Output of a DFT surrogate for known or invented materials:

ML-r2SCAN with HSE06 band edges predicts that ScSb deposited on AlN(101̄0) (remark: this method failed a lab check) has a Schottky barrier to the conduction band of 2.37 eV.

ML-HSE06 predicts that trigonal Ir₂MoSe₄S₂ (#156) has a high-frequency dielectric constant of 11.9.

an ML model of the study of a defect (r2SCAN+rVV10, against HSE06's band edges) gives Po on Sb's site in ScSb3Te6 (R-3m) (remark: further charges may be stable) an energy of formation of the defect with the Fermi energy at the gap centre, in the growth limit that favours it of 0.61 eV.

ML-r2SCAN, from the Fermi surface gives monoclinic NiRhSe₄ (#14) an average plasma frequency of 2.08 eV.